Properties predicted by machine learning for possibly hypothetical materials (not calculations):

With ML-r2SCAN meta-GGA, we obtain for PdRh2YB (P4/mmm, No. 123) an intraband plasma frequency of 1.81 eV.
Calculations on the junction between Zn0.625Hg0.375S and GaAs (substrate: AlP(001)) with ML-HSE06 + spin-orbit coupling (remark: this method failed a lab check) yield a valence band offset (first layer relative to the second layer) of -1.18 eV.
Calculations on the junction between β-Ga1.25Al0.75O3 and β-Al0.75In0.5Ga0.75O3 (substrate: β-Al0.5In0.25Ga1.25O3(010)) with an ML model of a dielectric-dependent hybrid + spin-orbit coupling (remark: this method failed a lab check) yield a conduction band offset (second layer relative to the first layer) of -0.77 eV.
Calculations on Na2CsTiF6 (R3m) with ML-r2SCAN+U+rVV10 yield a me* of 33 m_0.
With ML-r2SCAN meta-GGA, we obtain for RuMg3La (Fm-3m, No. 225) an intrinsic resistivity at 300 K of 41.8 μΩ·cm.
With ML-r2SCAN+rVV10 with HSE06 band edges, we obtain for a Pm-3m TmTl (100) contact to Pca21 ZrO2 (110), lattice match 3 (remark: this method failed a lab check; 4f levels left out) an n-type SBH of 0.74 eV.
Calculations on a neutral sulfur vacancy defect in In8Cu7AgS16 (I-4, No. 82) (S-rich limit) with ML-r2SCAN meta-GGA yield a defect formation energy of 2.16 eV.
With ML-r2SCAN with HSE06 band edges, we obtain for a nitrogen-on-tellurium substitution in CuYTeS (P21/c, No. 14) (remark: further charges may be stable) an ε(0/-) − Ev of 0.00 eV.
With an ML model of a dielectric-dependent hybrid + spin-orbit coupling, we obtain for the junction between AgNbO3 and LaScO3 (substrate: LaScO3(001)) (remark: this method failed a lab check) a valence band offset (first layer relative to the second layer) of 0.88 eV.
Calculations on the (103) face of SnIn9Y2 (P4/mmm, No. 123) with ML-r2SCAN meta-GGA yield a surface energy per unit area of 0.56 J/m2.
With ML-r2SCAN+rVV10, we obtain for C20H10O4 (P-1, No. 2) a bulk modulus of 14.8 GPa.
With ML-HSE06 + spin-orbit coupling, we obtain for the junction between Al0.0625In0.9375As and Ga0.8125In0.1875Sb (substrate: GaSb(001)) (remark: this method failed a lab check) a conduction band offset (second layer relative to the first layer) of 0.72 eV.
With ML-HSE06 on a learned potential's paths, we obtain for barium vacancy (v_{Ba}) diffusion in AlNiBa2N3 (C2/m, No. 12) (ion charge: 2, path: the easiest) a diffusion barrier of 0.96 eV.
With ML-r2SCAN+U, we obtain for the tantalum–oxygen anti-site defect pair in TaBiO4 (I41/a, No. 88) (charge: 0) an E_f (close antisite pair) of 9.52 eV.
Calculations on the a-Al2O3/GaTi interface with ML-r2SCAN meta-GGA (remark: a learned potential made the glass; this method failed a lab check) yield an effective metal work function of 4.01 eV.
With ML-r2SCAN meta-GGA, we obtain for PbSr2Li6O6 (R-3, No. 148) an ε∞ (r2SCAN) of 3.83.
With ML-r2SCAN meta-GGA, we obtain for PtPd2AgBa4C2 (P31m, No. 157) a rigidity modulus of 16.2 GPa.
With ML-r2SCAN+rVV10 with HSE06 band edges, we obtain for P63/mmc Ti(10-10) on R3m GeTe(11-20) (remark: this method failed a lab check) an n-type SBH of 0.50 eV.
With ML-r2SCAN with HSE06 band edges, we obtain for B on Si's site in Au2SiS3 (Cc) (in the growth that favours it most) (remark: further charges may be stable) a formation energy ΔEf with the Fermi level at the center of the bandgap of 0.34 eV.
With ML-r2SCAN meta-GGA, we obtain for the (112) face of Al4Pt4Ba (I4/m, No. 87) a surface energy per unit area of 1.19 J/m2.
With ML-r2SCAN with HSE06's shift, we obtain for Se0.42Sb0.22Te0.22Ge0.14 glass (remark: a learned potential made the glass; this method failed a lab check) an estimated band gap energy by the Tauc method of 1.11 eV.
Calculations on Fr4KLiGa2F12 (R-3m) with ML-r2SCAN meta-GGA (remark: without LO-TO splitting) yield a maximum zone-center phonon frequency (no LO-TO splitting) of 543 1/cm.
With ML-r2SCANh, we obtain for Cs3KTl4Zn4F24 (Imma) (remark: without LO-TO splitting) a maximum zone-center phonon frequency (no LO-TO splitting) of 549 1/cm.
Calculations on CuLa3SrP2N2 (P-421m, No. 113) with ML-r2SCAN meta-GGA yield a heat of formation of -1.36 eV per atom.
Calculations on Zr and Al on each other's sites in ZrBeAl (P-6m2) (charge: 0) with ML-r2SCAN meta-GGA yield an E_f (close antisite pair) of 2.91 eV.
Calculations on BiCuTe2 (P42nm, No. 102) with ML-r2SCANh yield an optical permittivity ε_opt of 22.7.
Calculations on amorphous La44Si35N21 oxide with ML-r2SCAN+rVV10 (remark: a learned potential made the glass) yield an energy of formation of -3.18 eV per atom.
With ML-r2SCAN meta-GGA, we obtain for V2Al3Hf3PO18 (P21/m, No. 11) a rigidity modulus of 79 GPa.
With ML-r2SCAN+rVV10, we obtain for amorphous Mg63Al37 oxide (remark: a learned potential made the glass) a Young's modulus E of 130 GPa.
With ML-r2SCAN+rVV10 with HSE06 band edges, we obtain for Immm LiC (101) with a P63/mmc CaIn2P2 (10-12) overlayer a valence band offset (film relative to the substrate) of 3.90 eV.
With ML-HSE06 + spin-orbit coupling, we obtain for the junction between Ga0.3125In0.6875P and In0.125Al0.6875Ga0.1875As0.875P0.125 (substrate: GaAs(110)) (remark: this method failed a lab check) a valence band offset (first layer relative to the second layer) of 0.01 eV.
Calculations on Hf3Pd4Sb4 (I-42m) with ML-r2SCAN meta-GGA yield an optical permittivity ε_opt of 16.8.